Surrogate-model predictions

We ran ML-estimated r2SCAN+rVV10 on a tungsten carbide (101̄0) [P6̄m2]/SrGa₄(112) [I4/mmm] junction and found that its work of separation per unit area is 2.4 J/m2.
We ran ML-estimated r2SCAN+rVV10 on Pm-3m CoAl(110) on F-43m CdSe(100) (remark: this method failed a lab check: work of separation) and found that its work of separation per unit area is 1.8 J/m2.
We ran ML-estimated r2SCAN+rVV10 on P6/mmm ZrB2(10-11) on Pm-3m PrMg(110) and found that its work of separation per unit area is 2.4 J/m2.
When a germanium telluride (110) [Fm3̄m]/platinum diphosphide (100) [Pa3̄] junction is calculated with ML-estimated r2SCAN+rVV10, the work of separation per unit area is 0.9 J/m2.
We ran ML-estimated r2SCAN+rVV10 on a SrHg(100) [Pm3̄m]/tungsten(110) [Im3̄m] junction and found that its work of separation per unit area is 2.5 J/m2.
When a Hf₃AlN(001) [Cmcm]/La₂GeI₂(0001) [R3̄m] junction is calculated with ML-estimated r2SCAN+rVV10 (remark: this method failed a lab check: work of separation), the work of separation per unit area is 0.7 J/m2.
When a Pt₂Ge(101̄0) [P6̄2m]/zirconium triselenide (001) [P2₁/m] junction is calculated with ML-estimated r2SCAN+rVV10 (remark: this method failed a lab check: work of separation), the work of separation per unit area is 0.9 J/m2.
When AgMg(110) on V-ended V2AlC(0001) (211 MAX structure) is calculated with ML-estimated r2SCAN+rVV10 (remark: this method has passed no lab check, and failed one on pairs that react), the interface separation energy is 3.3 J/m2.
When P6322 Ni3N(0001) on P6/mmm VB2(10-11) is calculated with ML-estimated r2SCAN+rVV10, the work of separation per unit area is 4.2 J/m2.
When a silicon ditelluride (101̄0) [P3̄m1]/rhodium silicide (100) [P2₁3] junction is calculated with ML-estimated r2SCAN+rVV10, the work of separation per unit area is 1 J/m2.
We ran ML-estimated r2SCAN+rVV10 on a PtSn₂(110) [Fm3̄m]/niobium nitride (101̄0) [P6̄m2] junction and found that its work of separation per unit area is 0.8 J/m2.
We ran ML-estimated r2SCAN+rVV10 on a gold(100) [Fm3̄m]/Zr₂Ni(211) [I4/mcm] junction and found that its work of separation per unit area is 4.1 J/m2.
We ran ML-estimated r2SCAN+rVV10 on an erbium(101̄0) [P6₃/mmc]/strontium fluoride (111) [Fm3̄m] junction (remark: this method failed a lab check: work of separation) and found that its work of separation per unit area is 0.8 J/m2.
When Pnnm Pd2B(010) on Fm-3m Xe(100) is calculated with ML-estimated r2SCAN+rVV10 (remark: this method failed a lab check: work of separation), the work of separation per unit area is 0.3 J/m2.
When Pnma SnS(100) on Fm-3m BaF2(110) is calculated with ML-estimated r2SCAN+rVV10, the work of separation per unit area is 0.4 J/m2.
We ran ML-estimated r2SCAN+rVV10 on a chromium tetraboride (100) [Pnnm]/titanium diboride (101̄1) [P6/mmm] junction and found that its work of separation per unit area is 4.3 J/m2.
When a manganese sulfide (100) [Fm3̄m]/zinc fluoride (100) [P4₂/mnm] junction is calculated with ML-estimated r2SCAN+rVV10, the work of separation per unit area is 0.8 J/m2.
When a NiMnSb(111) [F4̄3m]/KYS₂(0001) [R3̄m] junction is calculated with ML-estimated r2SCAN+rVV10 (remark: this method failed a lab check: work of separation), the work of separation per unit area is 0.5 J/m2.
We ran ML-estimated r2SCAN+rVV10 on a terbium nitride (100) [Fm3̄m]/Gd₃GaO₆(110) [Cmc2₁] junction and found that its work of separation per unit area is 1.2 J/m2.
When a MgAu(100) [Pm3̄m]/lithium antimonide (100) [Fm3̄m] junction is calculated with ML-estimated r2SCAN+rVV10 (remark: this method failed a lab check: work of separation), the work of separation per unit area is 1.5 J/m2.
When I4/mmm MoSi2(001) on I4/mcm Zr2Ni(101) is calculated with ML-estimated r2SCAN+rVV10, the work of separation per unit area is 4.2 J/m2.
We ran ML-estimated r2SCAN+rVV10 on a TaNi₂(001) [I4/mmm]/Cu₂HgSiTe₄(001) [I4̄2m] junction (remark: this method failed a lab check: work of separation) and found that its work of separation per unit area is 1.8 J/m2.
When a titanium aluminum carbide 312 (0001) [P6₃/mmc]/Ru₅Si₃(110) [Pbam] junction is calculated with ML-estimated r2SCAN+rVV10, the work of separation per unit area is 5.1 J/m2.
We ran ML-estimated r2SCAN+rVV10 on a barium zirconate (110) [Pm3̄m]/zirconium oxysulfide (110) [P2₁3] junction and found that its work of separation per unit area is 1.7 J/m2.
We ran ML-estimated r2SCAN+rVV10 on potassium(110) on a molybdenum disilicide (101) substrate (remark: this method has passed no lab check, and failed one on pairs that react) and found that its interface separation energy is 1.2 J/m2.
We ran ML-estimated r2SCAN+rVV10 on a CuMnAs(100) [P4/nmm]/gallium oxide (100) [C2/m] junction (remark: this method failed a lab check: work of separation) and found that its work of separation per unit area is 0.8 J/m2.
We ran ML-estimated r2SCAN+rVV10 on a niobium nitride (101̄0) [P6̄m2]/Sr₂PdO₃(001) [Immm] junction (remark: this method failed a lab check: work of separation) and found that its work of separation per unit area is 0.8 J/m2.
When a HoNiSb(110) [F4̄3m]/copper gallium sulfide (110) [I4̄2d] junction is calculated with ML-estimated r2SCAN+rVV10, the work of separation per unit area is 1.3 J/m2.
When a CoPt(100) [P4/mmm]/tantalum(111) [Im3̄m] junction is calculated with ML-estimated r2SCAN+rVV10, the work of separation per unit area is 5.2 J/m2.
When a magnesium(0001) [P6₃/mmc]/Ti₅Se₄(100) [I4/m] junction is calculated with ML-estimated r2SCAN+rVV10, the work of separation per unit area is 0.6 J/m2.
When Fm-3m KH(100) on I-4 ZnAl2Se4(001) is calculated with ML-estimated r2SCAN+rVV10, the work of separation per unit area is 0.8 J/m2.
When R-3m PdCoO2(01-12) on P-1 CaGe2O5(010) is calculated with ML-estimated r2SCAN+rVV10 (remark: this method failed a lab check: work of separation), the work of separation per unit area is 1.1 J/m2.